Machine-learning estimates for known or invented materials.

With ML-r2SCAN+rVV10, we obtain for As3 P1 Sn2 Zn2 (Cc, monoclinic) a mh of 0.34 m_0. With ML-r2SCAN+rVV10, we obtain for Cl17 Os2 Pa1 Tl5 (R-3, rhombohedral) a mh of 6.6 m_0. Calculations on Hg2 La2 O2 P1 Sb1 (P4mm, tetragonal) with ML-DFT-r2SCAN yield a mh of 0.35 m_0. With ML-DFT-r2SCAN, we obtain for K1 O8 S2 Y1 (P2/c, monoclinic) a mh of 8.3 m_0. With ML-r2SCAN+rVV10, we obtain for Ce1 Rb2 S6 Sc2 (C2/m, monoclinic) a mh of 1.37 m_0. With ML-r2SCAN+rVV10, we obtain for Br6 Li1 Mn1 Rb1 (P312, trigonal) a mh of 5.2 m_0. With ML-DFT-r2SCAN, we obtain for Al2 F1 O5 Sb1 (Pnma, orthorhombic) a mh of 2.96 m_0. With ML-r2SCAN+rVV10, we obtain for C2H8Cl5Hg2B (P-1, triclinic) a mh of 3.6 m_0. With ML-DFT-r2SCAN, we obtain for B6 Be4 O12 S1 (P63mc, hexagonal) a mh of 5.1 m_0. Calculations on Cl2 F1 Ga1 (Pnna, orthorhombic) with ML-r2SCAN+rVV10 yield a mh of 3.9 m_0. With ML-r2SCAN+rVV10, we obtain for CaH3SBr3 (Pmc21) a mh of 2.64 m_0. Calculations on AgNbO3 (R3c) with ML-DFT-r2SCAN yield a mh of 3.6 m_0. With ML-DFT-r2SCAN, we obtain for Co1 Na2 Np1 Se4 (P2/m, monoclinic) a mh of 1.94 m_0. Calculations on Cs6 F2 O3 Te1 (C2, monoclinic) with ML-r2SCAN+rVV10 yield a mh of 5.4 m_0. Calculations on Li1 Na1 O4 Ta2 (P-3m1, trigonal) with ML-DFT-r2SCAN yield a mh of 0.75 m_0. Calculations on As1 Ca3 I3 (I4132, cubic) with ML-r2SCAN+rVV10 yield a mh of 3.00 m_0.